These calculated values have been blurred a little, so none is exact

β-Si3N4 (P63/m), complex of the Ti_Si substitutional defect and a single Mg atom replacing Si at nearest-neighbour separation by approximate HSE06 (remark: the host may rearrange around Mg_Si–Ti_Si(+1)) -> pair binding energy (Mg_Si(0) + Ti_Si(0) + h⁺ → Mg_Si–Ti_Si(+1)) 0.9 eV
C (Fd-3m), Sb on interstitial sites [0], diamond-cubic, unpaired electrons: 1 by approximate HSE06 -> rate-limiting migration barrier (in all three dimensions) 5.73 eV
wurtzite GaN, interstitial H adjacent to a single Mn atom replacing Ga by approximate HSE06 (remark: at or just beyond a band edge in HSE06) -> 0/-1 ionization level above the VBM 3.74 eV
YOF (R-3m), lithium migration by the interstitial mechanism, rhombohedral, charge +1 by approximate r2SCAN (remark: The lowest form's or the saddle's largest moves, in the smaller cell and then in HSE06, add up to over 0.8 Å, so HSE06's value is less sure) -> diffusion barrier (within the (0 0 1) plane) 2.18 eV
GaP (F-43m), La migration by the vacancy mechanism, zinc-blende, on Ga's site, paired with a vacancy of Ga, charge -3 by approximate r2SCAN (remark: The r2SCAN search in 216 sites also met a path whose top is at only about 2.2 eV) -> activation energy for migration (in all three dimensions) 2.58 eV
HfZrO4 (Pc), fluorine substituting for oxygen paired with silicon substituting for hafnium, an ordered alloy by approximate HSE06 (remark: some electrons of F_O–Si_Hf(-3) may be the host's own; some electrons of F_O–Si_Hf(-5) may be the host's own; F_O–Si_Hf(-5) may not be converged) -> -3/-5 ionization level above the VBM 5.44 eV
zinc-blende CdTe, one P atom in place of a host Te atom and one P atom in place of a host Te atom on neighbouring sites by approximate HSE06 (remark: a lower state of P_Te–P_Te(+1) may be missing) -> thermodynamic charge transition level (+2/+1) from the valence band 0.13 eV
4H-SiC, complex of the Ti-on-Si substitution and a single C vacancy at nearest-neighbour separation by approximate HSE06 -> binding energy (positive if they attract) (between neutral defects) 1.81 eV
θ-Al2O3, +4 state of Si interstitial by approximate HSE06 (remark: In r2SCAN a form with the displaced host atom further from the guest, or the host further rearranged, lies up to 0.2 eV below the lowest compact form) -> migration barrier (along [0 1 0]) 1.76 eV
hexagonal La2O3, complex of yttrium in place of one lanthanum atom and substitutional zirconium on the lanthanum sublattice by approximate HSE06 -> +1/-1 level relative to the VBM 4.84 eV
zinc-blende InP, N on P's site next to a vacancy of In by approximate HSE06 (remark: N_P–v_In(+3) can rearrange into a lower defect; the host may rearrange around N_P–v_In(+3); N_P–v_In(+1) can rearrange into a lower defect; the host may rearrange around N_P–v_In(+1); N_P–v_In can rearrange into a lower defect) -> position of the +3/+1 level above the VBM 0.74 eV
rhombohedral LaAlO3, one Sr atom in place of a host La atom as a nearest neighbour of the La vacancy by approximate HSE06 -> binding energy at E_F = the conduction band's bottom -0.74 eV
ZrSiO4 (I41/amd), Y_Zr-Y_Zr complex by approximate HSE06 -> complex binding energy, Y_Zr(-1) + Y_Zr(0) → Y_Zr–Y_Zr(-1) 0.24 eV
monoclinic ZrO2, C_O-Sr_Zr complex by approximate HSE06 -> energy released by the reaction C_O(+1) + Sr_Zr(-2) → C_O–Sr_Zr(-1) 1.1 eV
β-Ga2O3, Ga vacancy beside Mg at a Ga site by approximate HSE06 (remark: Mg_Ga–v_Ga(+1) can rearrange into a lower defect; the host may rearrange around Mg_Ga–v_Ga(+1); Mg_Ga–v_Ga(-1) has rearranged away from the named sites; Mg_Ga–v_Ga can rearrange into a lower defect) -> +1/-1 level relative to the VBM 1.51 eV
monoclinic HfO2, oxygen vacancy beside substitutional nitrogen on the oxygen sublattice by approximate HSE06 -> complex binding energy for total charge +1 0.68 eV
MgO (Fm-3m), helium migration by the interstitial mechanism, rock-salt, charge 0 by approximate r2SCAN -> diffusion barrier (in all three dimensions) 0.61 eV
Cu2O (Pn-3m), N at an O site beside N at an O site by approximate HSE06 -> -1/-2 level, VBM-referenced 2.1 eV
BeO (P63mc), N_O–V_O complex in the +1 charge state, wurtzite by approximate HSE06 -> migration energy (within the (0 0 1) plane) 2.58 eV
InGaZnO4 (P2/m), Sb on interstitial sites in the +3 charge state, ordered crystalline by approximate HSE06 (remark: In r2SCAN a form with the displaced host atom further from the guest, or the host further rearranged, lies up to 0.3 eV below the lowest compact form) -> kinetic barrier to long-range diffusion (along [0 1 0]) 1.54 eV
diamond cubic Si, nearest-neighbor pair of a C_i interstitial and Te in place of one Si atom by approximate HSE06 (remark: the host may rearrange around Te_Si–C_i(+1); the host may rearrange around Te_Si–C_i(0)) -> energy of the +1/0 transition below the conduction band bottom 0.99 eV
bulk 2H-WSe2, 1NN complex of P substituting for Se with substitutional Ta on the W site by approximate HSE06 -> transition level above valence band (0/-1) 0.38 eV
tetragonal rutile SnO2, N_O-Nb_Sn complex by approximate HSE06 -> binding energy (positive if they attract) (between neutral defects) 1.51 eV
α-Ge, B_Ge-H_i complex by approximate HSE06 -> binding energy with the Fermi level at mid-gap 0.55 eV